Machine-learning estimates, not calculations

With estimated HSE06, we obtain for a complex of an extra, interstitial F atom and a Li interstitial in wurtzite GaN a neutral binding energy of 3.43 eV.
Calculations on one Sc atom in place of a host Al atom and a single As atom replacing N side by side in wurtzite AlN with estimated HSE06 yield a binding energy (positive if they attract) (As_N(+3) + Sc_Al(0) → As_N–Sc_Al(+3)) of 0.58 eV.
Calculations on Ge replacing a Sn atom next to Sc substituting for Sn in rutile SnO2 with ML-HSE06 yield a binding energy (positive if they attract) (between neutral defects) of 0.33 eV.
With surrogate HSE06, we obtain for a single N atom replacing Si and the Te_C substitutional defect side by side in 4H-SiC a binding energy (positive if they attract) (N_Si(-1) + Te_C(0) → N_Si–Te_C(-1)) of 2.4 eV.
With ML-predicted HSE06, we obtain for bromine in place of one oxygen atom next to a V_O vacancy in cuprite Cu2O a neutral-state association energy of 0.22 eV.
With ML-estimated HSE06, we obtain for the V_O-Mn_i complex in hexagonal La2O3 (P-3m1) an energy lowering upon pairing, v_O(+2) + Mn_i(+2) → v_O–Mn_i(+4) of -0.15 eV.
With ML-estimated HSE06, we obtain for the Si_Hf-Te_O complex in HfZrO4 (Pc) (an ordered alloy) a binding energy (positive if they attract) (between neutral defects) of 1.88 eV.
Calculations on a nearest-neighbor pair of substitutional Nb on the Si sublattice and La at a Si site in orthorhombic Si2N2O with surrogate HSE06 yield a binding energy (positive if they attract) (between neutral defects) of 2.79 eV.